Surrogate-model predictions

According to ML-predicted r2SCAN+rVV10, MnSb (10-10) (P63/mmc)/Ba2In2O5 (100) (Ima2) (remark: this method failed a lab check: work of separation) has an ideal work of separation of 2.32 J/m^2.

According to ML-predicted r2SCAN+rVV10, Cu2SnTe3 (101) (Imm2)/W (111) (Im-3m) has an ideal work of separation of 3.03 J/m^2.

At the ML-predicted r2SCAN+rVV10 level, TmAu (110) (Pm-3m)/Ni2Ge (100) (Pnma) shows an ideal work of separation of 2.8 J/m^2.

According to ML-predicted r2SCAN+rVV10, Fm-3m Ag(110) on P63/mcm Sc5Ge3(10-10) has an ideal work of separation of 2.38 J/m^2.

According to ML-predicted r2SCAN+rVV10, In (110) (I4/mmm)/Mo3Si (110) (Pm-3n) has an ideal work of separation of 3.21 J/m^2.

At the ML-predicted r2SCAN+rVV10 level, Ni3Si (111) (Pm-3m)/Yb (111) (Fm-3m) shows an ideal work of separation of 2.94 J/m^2.

At the ML-predicted r2SCAN+rVV10 level, Cd (0001) (P63/mmc)/PdGe (011) (Pnma) shows an ideal work of separation of 1.53 J/m^2.

According to ML-predicted r2SCAN+rVV10, WS2 (0001) (P63/mmc)/BaTiO3 (100) (P4mm) has an ideal work of separation of 0.57 J/m^2.